Crystal  Symmetry  Method  Remark  Highest optical phonon frequency at Γ [1/cm]
Hf$_{15}$SiO$_{32}$  I$\bar{4}$2m  ML-r2SCANh  without LO-TO splitting  825
CoRh$_{2}$TiO$_{6}$  R3  ML-HSEsol  without LO-TO splitting  687
ZnPdF$_{6}$  R$\bar{3}$  ML-r²SCAN  without LO-TO splitting  597
Ti$_{2}$Ni$_{3}$  Cmcm  ML-r²SCAN  without LO-TO splitting  295
Ba$_{2}$GeO$_{4}$  I4/mmm  ML-r2SCAN0  without LO-TO splitting  562
Mn$_{15}$In$_{12}$Cu$_{5}$  P6$_{3}$mc  ML-r²SCAN  without LO-TO splitting  238
SrCa$_{3}$Rh$_{4}$I$_{4}$O$_{24}$  P2$_{1}$  ML-HSE06  without LO-TO splitting  790
K$_{5}$ScF$_{8}$  Cccm  ML-r²SCAN  without LO-TO splitting  484
NaHg$_{2}$F$_{5}$  Cmcm  ML-r²SCAN  without LO-TO splitting  436
Ca$_{5}$In$_{6}$Ga$_{4}$Ir$_{5}$  P3m1  ML-r²SCAN  without LO-TO splitting  230
K3(O2)I  P21  ML-r²SCAN  without LO-TO splitting  669
K$_{2}$C$_{5}$O$_{9}$N$_{8}$  P$\bar{1}$  ML-r2SCANh  without LO-TO splitting  1980
Cu4WO5  I-4  ML-r²SCAN  without LO-TO splitting  866
Cs$_{2}$Y$_{3}$MoRuI$_{9}$  Fm$\bar{3}$m  ML-r2SCAN+rVV10  without LO-TO splitting  214
NaCaAgGeO4  Immm  ML-r²SCAN  without LO-TO splitting  761
KLa$_{9}$FeSe$_{2}$O$_{18}$  Pnma  ML-r²SCAN  without LO-TO splitting  697
P2O5  C2/m  ML-r²SCAN  without LO-TO splitting  1385
TiSi$_{64}$  P$\bar{4}$3m  ML-r²SCAN  without LO-TO splitting  513
Ni9O14  P-1  ML-r²SCAN  without LO-TO splitting  680
Mg3Al6Si2C8  P21/c  ML-r2SCANh  without LO-TO splitting  908
BiS$_{4}$  P2$_{1}$/c  ML-r2SCAN+rVV10  without LO-TO splitting  531
BaIn$_{2}$O$_{4}$  Pnma  ML-r²SCAN  without LO-TO splitting  576
Sc$_{2}$SnO$_{4}$  Pca2$_{1}$  ML-r2SCAN+rVV10  without LO-TO splitting  679
Sr4Si2S5Se3  P1  ML-r2SCAN+rVV10  without LO-TO splitting  550
Ba2SmDy3Pt2O10  P-1  ML-r2SCAN+U  without LO-TO splitting  708
Pt$_{4}$Hf$_{3}$S$_{14}$  P$\bar{3}$  ML-r2SCAN+rVV10  without LO-TO splitting  385
Er$_{2}$Sn$_{3}$PbSe$_{9}$  I$\bar{4}$m2  ML-r2SCANh  without LO-TO splitting  206
Sr$_{4}$TiRuO$_{8}$  Cc  ML-r2SCAN+U  without LO-TO splitting  775
Nb$_{2}$O$_{5}$  Pmmn  ML-r2SCANh  without LO-TO splitting  957
Fe$_{2}$Pt$_{3}$Si$_{3}$  P2$_{1}$/c  ML-r²SCAN  without LO-TO splitting  449
AcInSe$_{2}$  I4$_{1}$/amd  ML-r2SCAN+rVV10  without LO-TO splitting  146
CaInIrO$_{6}$  Im$\bar{3}$  ML-r²SCAN  without LO-TO splitting  716